Estimated by a model fitted to DFT

| formula | space group | system | method | remark | result |
|---|---|---|---|---|---|
| wurtzite AlN | - | C_{N}-Cl_{N} | surrogate HSE06 | shallow levels aren't counted | double donor level (2+/+) above Ev 0.68 eV |
| HfO2 | Pca21 | W_{Hf}-C_{i} | ML-HSE06 | shallow levels aren't counted | acceptor level (0/-) above Ev 3.75 eV |